Machine-learning estimates, not calculations

baddeleyite-type HfO2, Nb on Hf's site next to interstitial Mn
functional: estimated HSE06
binding energy in the neutral charge state: 0.45 eV